Properties predicted by machine learning for known or invented materials (not simulated directly)

HfSiO4/Ta3Zn interface by ML-DFT-r2SCAN (remark: a learned potential made the glass) -> unrelaxed interfacial separation energy per unit area 1.40 J/m^2
ScFeBa3N4 in P1, no. 1 by ML-DFT-r2SCAN -> estimated energy band gap 0.62 eV
GeSn (12.5% Sn)/SiGe (25% Ge) interface on a (110) Si0.8125Ge0.1875 substrate by ML-HSE06 with spin–orbit coupling (remark: this method failed a lab check) -> valence band step from the second layer to the first layer 1.08 eV
Ti3BN (100) surface in C2/m, no. 12 by ML-DFT-r2SCAN -> surface formation energy 2.26 J/m^2